Every entry in this file is a machine-learned estimate of what the listed functional would return, not a calculated or measured result. Some random noise has been added.

For the nickel interstitial neighboring substitutional arsenic on the oxygen site (Ni$_{\mathrm{i}}$–As$_{\mathrm{O}}$) in tetragonal SrTiO$_{3}$ (I4/mcm, #140), the binding energy (positive if they attract) (between neutral defects) at the ML-estimated HSE06 level of theory is 3.2 eV.
Q: What is the ML-estimated r²SCAN interfacial work of separation (both surfaces relaxed, impurity retained by the one that binds it more strongly) for the Sb(0001)-on-Ta₂O₅(100) (B-type pentoxide type) interface carrying 6.6 atoms of Cl per square nanometre (remark: not checked against measurements)? A: about 0.0 J/m^2.
Next is the In(101)/LiF(001) (rock salt type) junction incorporating Zr impurities at 5.4e14 cm⁻² (remark: this method failed a lab check: a work of adhesion's change between two substrates), where ML-estimated r²SCAN+rVV10 puts the impurity-modified work of separation at 0.6 J/m^2.
Going by ML-estimated r²SCAN+rVV10, the work of separation (relaxed separated slabs minus the joined interface, per unit area, with the impurity on its preferred side) for a film of Pt(001) on LiCl(001) (rock salt type) with C at a dose of 4.8e14 cm^-2 at the interface (remark: this method failed a lab check: a work of adhesion's change between two substrates) should be about 0.5 J/m^2.
This section concerns a layer of Sb(0001) on a substrate of Nb-terminated NbB₂(0001) (aluminium diboride type) with Cl at 11.1 atoms per nm² sandwiched between them (remark: not checked against measurements), whose work of separation after relaxation in ML-estimated r²SCAN is 0.25 J/m^2.
The ML-estimated r²SCAN+rVV10 data give the interfacial work of separation (both surfaces relaxed, impurity retained by the one that binds it more strongly) for an interface holding 7.9 atoms/nm² of Si between Ta(110) and Nb₂O₅(111) (B-type pentoxide type) (remark: this method failed a lab check: a work of adhesion's change between two substrates) as about 1.1 J/m^2.
The ML-estimated HSE06 functional places the binding energy (positive if they attract) (between neutral defects) for a gold interstitial defect neighboring a zirconium interstitial defect in α-germanium at 1.6 eV.
Estimated film-substrate work of separation (including relaxation, with the impurity remaining on the surface where it is more stable) for an overlayer of Ta(110) on Pd₂Si(101̄1) (Fe2P type) with 0.55 ML of P at the buried interface (remark: not checked against measurements) (ML-estimated r²SCAN): 1.56 J/m^2.
According to ML-estimated HSE06, the binding energy (positive if they attract) (between neutral defects) for a nearest-neighbor Hf(In)–Ta(i) pair in CuAu-I ordered GaInAs2 (P-4m2, an ordered alloy) equals 1.2 eV.
The entry for Cr on Ge's site next to Ni on Ge's site in zinc-blende SiGe (F-43m, an ordered alloy) records the ML-estimated HSE06 E_bind (> 0 is attractive) for neutral defects as 0.5 eV.
If ML-estimated HSE06 is used for a vacant Mg site next to Te incorporated on the O sublattice in magnesium monoxide, the resulting E_bind (neutral pair from neutral constituents, positive = bound) is 2.3 eV.
Checked the ML-estimated r²SCAN segregation energy (energy change on moving the dopant from inside the semiconductor to its most stable interface site) for an extra Ag atom between lattice sites at the buried interface of Pd-covered Si(001) (remark: an idealized interface) and got -2.3 eV.
For the binding energy of the complex for neutral pair from neutral constituents (positive means attraction) for substitutional C on the N site neighboring a vanadium interstitial in GaN, the ML-estimated HSE06 value is about 4.0 eV.
[ML-estimated HSE06] The Eb (positive means attraction) for neutral defects for a Na–Mn defect pair (Na_{Ge}–Mnᵢ) in α-germanium is 2.5 eV.
The association energy for neutral pair from neutral constituents (positive = bound) for interstitial Hf next to interstitial Nb in diamond-cubic Ge (Fd-3m), according to ML-estimated HSE06, is 1.5 eV.
Note that the ML-estimated HSE06 E_b (neutral defects, energy cost of separating the pair) for interstitial N next to interstitial Ta in zinc-blende AlAs (F-43m) is 2.8 eV.
Question: For a vacancy of Zr next to Zn on Zr's site in monoclinic ZrO2 (P21/c), what is the binding energy E$_b$ (positive means attraction) for neutral defects in ML-estimated HSE06? Answer: -0.1 eV.
